Machine-learning estimates, not calculations

P-6m2 MoP(10-11) on Cmce Bi2TeO6(110) / ML-r2SCAN+rVV10 (remark: this method failed a lab check: work of separation) / work of separation: 2.49 J/m²
Mo2N(101) (I41/amd) on a CrO2(110) (P42/mnm) substrate / ML-r2SCAN+rVV10 / work of separation: 3.55 J/m²
Ca(110) (Fm-3m) on a MgF2(100) (P42/mnm) substrate / ML-r2SCAN+rVV10 (remark: this method failed a lab check: work of separation) / work of separation: 0.55 J/m²
Ba3As2O8(0001) (R-3m) on an OsSb2(010) (Pnnm) substrate / ML-r2SCAN+rVV10 / work of separation: 0.33 J/m²
Ta2Ni(110) (I4/mcm) on a Pb2ZrTiO6(110) (I4mm) [perovskite (100)] substrate / ML-r2SCAN+rVV10 (remark: this method failed a lab check: work of separation) / work of separation: 3.25 J/m²
Pt3Sn(111) on SiC(11−20) (4H type) / ML-r2SCAN+rVV10 (remark: this method failed its lab check) / work of separation: 3.32 J/m²
MoSi2(001) (I4/mmm) on a SrO(100) (Fm-3m) substrate / ML-r2SCAN+rVV10 (remark: this method failed a lab check: work of separation) / work of separation: 1.02 J/m²
Pna21 ZnCl2(010) on Fm-3m Ar(110) / ML-r2SCAN+rVV10 / work of separation: 0.13 J/m²
Zr2Si(211) (I4/mcm) on a Ni3S2(10-11) (R32) substrate / ML-r2SCAN+rVV10 / work of separation: 2.71 J/m²
Os(0001) on Co-terminated FeSi-type CoSi(111) / ML-r2SCAN+rVV10 (remark: this method has passed no lab check, and failed one on pairs that react) / work of separation: 4.07 J/m²
Al(111) on Ni2B(101) (CuAl2 structure) / ML-r2SCAN+rVV10 (remark: this method has passed no lab check, and failed one on pairs that react) / work of separation: 4.07 J/m²
Zn(0001) on C40-type TaSi2(0001) / ML-r2SCAN+rVV10 (remark: this method has passed no lab check, and failed one on pairs that react) / work of separation: 2.19 J/m²
CaMg2Sb2(0001) (P-3m1) on a NaHoS2(0001) (R-3m) substrate / ML-r2SCAN+rVV10 / work of separation: 0.71 J/m²
PdSb2(100) (Pa-3) on a LaCd(100) (Pm-3m) substrate / ML-r2SCAN+rVV10 / work of separation: 2.24 J/m²
SrSnO3(001) (Pnma) on a BaZnF4(010) (Cmc21) substrate / ML-r2SCAN+rVV10 / work of separation: 1.04 J/m²
LaSe(100) (Fm-3m) on a MgAu(110) (Pm-3m) substrate / ML-r2SCAN+rVV10 / work of separation: 1.17 J/m²
Y2O3(110) (Ia-3) on a Cu3VS4(110) (P-43m) substrate / ML-r2SCAN+rVV10 / work of separation: 1.06 J/m²
Fm-3m SrCl2(111) on F-43m CdS(100) / ML-r2SCAN+rVV10 / work of separation: 0.33 J/m²
P63/mmc Co(10-10) on I41md NbP(001) / ML-r2SCAN+rVV10 / work of separation: 4.29 J/m²
NbIr(100) (P4/mmm) on a CoGa(110) (Pm-3m) substrate / ML-r2SCAN+rVV10 / work of separation: 4.59 J/m²
La2SiO5(010) (P21/c) on a Rb2S(111) (Fm-3m) substrate / ML-r2SCAN+rVV10 / work of separation: 0.66 J/m²
P63/mmc TiSe(10-10) on P4/mmm TiAlN2(001) [rock salt (100)] / ML-r2SCAN+rVV10 / work of separation: 1.06 J/m²
Pnma Ni2Si(001) on P63/mmc Sr(10-10) / ML-r2SCAN+rVV10 / work of separation: 2.35 J/m²
FeNi(001) (P4/mmm) on a PbTe(110) (Fm-3m) substrate / ML-r2SCAN+rVV10 (remark: this method failed a lab check: work of separation) / work of separation: 1.36 J/m²
Co(0001) on B-type pentoxide-type Ta2O5(110) / ML-r2SCAN+rVV10 (remark: this method failed a lab check: a work of adhesion's change between two substrates) / work of separation: 1.24 J/m²
Ru5Si3(010) (Pbam) on a LaSeF(10-12) (P63/mmc) substrate / ML-r2SCAN+rVV10 (remark: this method failed a lab check: work of separation) / work of separation: 1.88 J/m²
TaAs(001) (I41md) on a W2C(111) (Pbcn) substrate / ML-r2SCAN+rVV10 / work of separation: 4.48 J/m²
NiSi2(110) (Fm-3m) on an InAs(110) (F-43m) substrate / ML-r2SCAN+rVV10 (remark: this method failed a lab check: work of separation) / work of separation: 0.95 J/m²
P6/mmm HfB2(10-11) on P31c Si3N4(10-10) / ML-r2SCAN+rVV10 (remark: this method failed a lab check: work of separation) / work of separation: 2.46 J/m²
Nb(110) on cubic perovskite-type KTaO3(110) / ML-r2SCAN+rVV10 (remark: this method failed a lab check: a work of adhesion's change between two substrates) / work of separation: 1.8 J/m²
TlBr(110) (Pm-3m) on a GaN(110) (F-43m) substrate / ML-r2SCAN+rVV10 / work of separation: 0.66 J/m²
Pm-3m HoRh(110) on I41/amd ThCl4(101) / ML-r2SCAN+rVV10 (remark: this method failed a lab check: work of separation) / work of separation: 0.91 J/m²